Task: estimate the ML-r²SCAN+rVV10 result for 1L PtSe2 in contact with TiN(110).
Answer: unrelaxed interfacial cleavage energy 1.72 J/m²

Q: What does ML-r²SCAN+rVV10 give for monolayer antimonene on Tl(10-10)?
A: The unrelaxed interfacial cleavage energy is 0.44 J/m².

Task: estimate the ML-r²SCAN+rVV10 result for monolayer SnS2 on Al(111).
Answer: unrelaxed interfacial cleavage energy 6.66 J/m²

Q: What does ML-r²SCAN+rVV10 give for 1L MoSe2 in contact with Cu(110)?
A: The unrelaxed interfacial cleavage energy is 1.01 J/m².

Task: estimate the ML-r²SCAN+rVV10 result for 1L ZrS3 in contact with VS2.
Answer: unrelaxed interfacial cleavage energy 0.29 J/m²

Q: What does ML-r²SCAN+rVV10 give for 1L ZrSe3 in contact with Os(10-10)?
A: The unrelaxed interfacial cleavage energy is 2.87 J/m².

Q: What does ML-r²SCAN+rVV10 give for 1L PtTe2 in contact with PtTe?
A: The unrelaxed interfacial cleavage energy is 0.45 J/m².

Q: What does ML-r²SCAN+rVV10 give for 1L TiS3 in contact with NbN(100)?
A: The unrelaxed interfacial cleavage energy is 2.42 J/m².

Task: estimate the ML-r²SCAN+rVV10 result for monolayer GaS on MoSi2(110).
Answer: unrelaxed interfacial cleavage energy 0.58 J/m²

Q: What does ML-r²SCAN+rVV10 give for 1L SnO in contact with Pd(111)?
A: The unrelaxed interfacial cleavage energy is 2.35 J/m².

Task: estimate the ML-r²SCAN+rVV10 result for monolayer HfSe2 on Hf(0001).
Answer: unrelaxed interfacial cleavage energy 1.97 J/m²

Q: What does ML-r²SCAN+rVV10 give for 1L GaS in contact with Pt(110)?
A: The unrelaxed interfacial cleavage energy is 1.27 J/m².